1. cubic ScSb(100) on rock-salt CdSe(100): ML-r2SCAN+rVV10 with HSE06 band edges (remark: this method failed a lab check) n-type Schottky barrier -0.42 eV
2. P63/mmc La(0001) on R-3m RbLaS2(10-14): ML-r2SCAN+rVV10 with HSE06 band edges (remark: this method failed a lab check) n-type Schottky barrier 0.32 eV
3. R-3c LaCuO3(10-14) on P-3m1 Pr2O2Se(0001): ML-r2SCAN+rVV10 with HSE06 band edges (remark: this method failed a lab check; 4f levels left out) n-type Schottky barrier 2.68 eV
4. cubic HoTl(111) on orthorhombic antiperovskite Ba3GeO(010): ML-r2SCAN+rVV10 with HSE06 band edges (remark: this method failed a lab check; 4f levels left out) n-type Schottky barrier 0.41 eV
5. trigonal Ti3O(0001) on zinc-blende AlSb(110), lattice match 3: ML-r2SCAN+rVV10 with HSE06 band edges (remark: this method failed a lab check) n-type Schottky barrier 0.83 eV
6. Im-3m K(100) on R-3m SnSb2Te4(0001): ML-r2SCAN+rVV10 with HSE06 band edges (remark: this method failed a lab check) n-type Schottky barrier -0.39 eV
7. fcc Ac(100) on pyrite-type RuSe2(100): ML-r2SCAN+rVV10 with HSE06 band edges (remark: this method failed a lab check) n-type Schottky barrier -0.07 eV
8. trigonal ZrTe2(0001) on β-NaN3(01-12): ML-r2SCAN+rVV10 with HSE06 band edges (remark: this method failed a lab check) n-type Schottky barrier 4.24 eV
9. hexagonal C(0001) on hexagonal CaSe(10-10): ML-r2SCAN+rVV10 with HSE06 band edges (remark: this method failed a lab check) n-type Schottky barrier 2.62 eV
10. cubic HfRu(110) on rhombohedral RbYS2(10-14): ML-r2SCAN+rVV10 with HSE06 band edges (remark: this method failed a lab check) n-type Schottky barrier 0.41 eV
11. P63/mmc Ta2GaC(0001) on I41/a HfGeO4(001): ML-r2SCAN+rVV10 with HSE06 band edges (remark: this method failed a lab check) n-type Schottky barrier 1.59 eV
12. hexagonal NbSi2(0001) on tetragonal BaCu2O2(100): ML-r2SCAN+rVV10 with HSE06 band edges (remark: this method failed a lab check) n-type Schottky barrier 0.67 eV
13. P42/mnm Ti2N(111) on P2/c ScTaO4(010): ML-r2SCAN+rVV10 with HSE06 band edges (remark: this method failed a lab check) n-type Schottky barrier 1.08 eV
14. cubic VN(100) on sodalite-type Ca4Al6O13(100): ML-r2SCAN+rVV10 with HSE06 band edges (remark: this method failed a lab check) n-type Schottky barrier 1.67 eV
15. monoclinic NbAs2(20-1) on cubic GaN(110): ML-r2SCAN+rVV10 with HSE06 band edges (remark: this method failed a lab check) n-type Schottky barrier 0.85 eV
16. cubic ZrRu(110) on orthorhombic Sr2Ge(100): ML-r2SCAN+rVV10 with HSE06 band edges (remark: this method failed a lab check) n-type Schottky barrier 0.14 eV
17. cubic TbHg(110) on cubic SrO(100): ML-r2SCAN+rVV10 with HSE06 band edges (remark: this method failed a lab check; 4f levels left out) n-type Schottky barrier 0.41 eV
18. tetragonal Ti5Te4(110) on CaFe2O4-type SrY2O4(001): ML-r2SCAN+rVV10 with HSE06 band edges (remark: this method failed a lab check) n-type Schottky barrier 1.23 eV
19. hexagonal La10Si8O3(10-10) on rhombohedral CrI3(0001): ML-r2SCAN+rVV10 with HSE06 band edges (remark: this method failed a lab check) n-type Schottky barrier 0.60 eV
20. P21/m HfTe3(001) on R-3m CuAlO2(01-12): ML-r2SCAN+rVV10 with HSE06 band edges (remark: this method failed a lab check) n-type Schottky barrier 2.49 eV
21. P63/mmc Ti(10-11) on Pnma BaI2(001): ML-r2SCAN+rVV10 with HSE06 band edges (remark: this method failed a lab check) n-type Schottky barrier 0.60 eV
22. I41md NbP(001) on I4/mmm Sr2ZnN2(110): ML-r2SCAN+rVV10 with HSE06 band edges (remark: this method failed a lab check) n-type Schottky barrier 0.07 eV
23. hexagonal NbB2(0001) on monoclinic InTaO4(010): ML-r2SCAN+rVV10 with HSE06 band edges (remark: this method failed a lab check) n-type Schottky barrier 1.12 eV
24. hexagonal Ho(0001) on cubic MgTe2(100): ML-r2SCAN+rVV10 with HSE06 band edges (remark: this method failed a lab check; 4f levels left out) n-type Schottky barrier 0.59 eV
25. P-6m2 WN(0001) on P-1 In4Sn3O12(001), fit 2: ML-r2SCAN+rVV10 with HSE06 band edges (remark: this method failed a lab check) n-type Schottky barrier -0.49 eV
26. tetragonal TiSb2(110) on orthorhombic ZnGeN2(100): ML-r2SCAN+rVV10 with HSE06 band edges (remark: this method failed a lab check) n-type Schottky barrier 1.14 eV
27. fcc Al(110) on cubic SrO(100): ML-r2SCAN+rVV10 with HSE06 band edges (remark: this method failed a lab check) n-type Schottky barrier 0.78 eV
28. hexagonal NbN(10-10) on perovskite YCrO3(100): ML-r2SCAN+rVV10 with HSE06 band edges (remark: this method failed a lab check) n-type Schottky barrier 2.18 eV
29. cubic ScS(100) on antifluorite K2Te(111): ML-r2SCAN+rVV10 with HSE06 band edges (remark: this method failed a lab check) n-type Schottky barrier 0.45 eV
30. P-3m1 Co2AlSi2(0001) on P-3m1 SrMg2Bi2(0001): ML-r2SCAN+rVV10 with HSE06 band edges (remark: this method failed a lab check) n-type Schottky barrier 0.55 eV
31. P6/mmm TaB2(10-12) on Fd-3m Si(100), fit 3: ML-r2SCAN+rVV10 with HSE06 band edges (remark: this method failed a lab check) n-type Schottky barrier 0.57 eV
32. fcc Pt(111) on β-Zr2N2S(0001): ML-r2SCAN+rVV10 with HSE06 band edges (remark: this method failed a lab check) n-type Schottky barrier 0.27 eV